According to ML-r2SCAN, AgAu3Hf2 in P4mm, no. 99 has a C33 of 267 GPa. At the ML-r2SCAN level, Si4Ti in Pnnm, no. 58 shows a C33 of 231 GPa. According to ML-r2SCAN, B6Ge2Y in P6/mmm, no. 191 has a C33 of 295 GPa. According to ML-r2SCAN+rVV10, MgPtSe2 in Immm, no. 71 has a C33 of 107 GPa. At the ML-r2SCAN level, Ba2Pd4Sn3Bi in P-4m2 shows a C33 of 98 GPa. At the ML-r2SCAN level, B4MgPd in Cmmm, no. 65 shows a C33 of 369 GPa. At the ML-r2SCAN level, Ca2Ge4Ir3Pd in P-4m2, no. 115 shows a C33 of 183 GPa. At the ML-r2SCAN+rVV10 level, C11H11PO5Zn in P-1, no. 2 shows a C33 of 32 GPa. At the ML-r2SCAN level, AgCa2Sn2 in C2/m, no. 12 shows a C33 of 93 GPa. According to ML-r2SCAN+U, Bi6Ca3Li16Mn8O36 in P212121, no. 19 has a C33 of 161 GPa. According to ML-r2SCAN, Co3DyGa2 in P6/mmm, no. 191 has a C33 of 225 GPa. At the ML-r2SCAN level, C3TaTi3 in Cmcm, no. 63 shows a C33 of 452 GPa. At the ML-r2SCAN level, Pd4ScZr3 in I4/mmm, no. 139 shows a C33 of 175 GPa. According to ML-r2SCAN, Rh5Sc4Zn in P4/mmm, no. 123 has a C33 of 257 GPa. According to ML-r2SCAN, AlSnTb in P-62m, no. 189 has a C33 of 124 GPa. According to ML-r2SCAN, La2AuGa in R-3m has a C33 of 83 GPa. At the ML-r2SCAN+rVV10 level, AsCs3Sb in Pnma, no. 62 shows a C33 of 23 GPa. At the ML-r2SCAN+rVV10 level, AsF4InO in P1, no. 1 shows a C33 of 41 GPa. At the ML-r2SCAN level, LaMg2Pt in P4/mmm, no. 123 shows a C33 of 93 GPa. According to ML-r2SCAN, Al3Au3RhY3Zn in P4/nmm, no. 129 has a C33 of 141 GPa. According to ML-r2SCAN, CaCoGaIn4 in P4/mmm, no. 123 has a C33 of 104 GPa. At the ML-r2SCAN+rVV10 level, Sr9Sb4As in C2/m shows a C33 of 40 GPa. At the ML-r2SCAN level, NPSnZn in R3m, no. 160 shows a C33 of 213 GPa. At the ML-r2SCAN level, B2BeCo2 in Cmmm, no. 65 shows a C33 of 407 GPa.